ML-r2SCAN+rVV10 with HSE06 band edges gives an Au (110)/La3TaO7 (001) Schottky contact (remark: this method failed a lab check) an electron injection barrier of 2.60 eV. ML-r2SCAN predicts that melt-quenched amorphous iridium-gallium-yttrium (64 at.% Ir, 25 at.% Ga and 11 at.% Y) (remark: a learned potential made the glass) has a density (d) of 13.98 g/cm³. ML-r2SCAN gives Cs1 Hf1 K2 O4 Rb1 (011) (Ima2) (from the bulk band edges) an ionization energy of 3.00 eV. ML-r2SCAN with hybrid band edges gives Ti0.8Er0.2O1.63N0.18/GaN (remark: a learned potential made the glass; this method failed a lab check; 4f levels left out) a ΔEc (Ti0.8Er0.2O1.63N0.18 relative to GaN) of 0.53 eV. ML-r2SCAN gives NbAsO5 (P-1) a predicted electronic band gap of 3.08 eV. ML-r2SCAN gives Al2 In1 Sr2 (20-1) (C2/m) a work function Φ of 2.52 eV. ML-r2SCAN+rVV10 predicts that glassy P18.3Al16.8Sn2.2O37.6N25.1 (remark: a learned potential made the glass) has a Young's modulus of elasticity of 141 GPa. ML-r2SCAN+rVV10 predicts that glassy SiN0.587 (2.818 g/cc) (remark: a learned potential made the glass) has a formation energy relative to the pure elements of -0.54 eV/atom.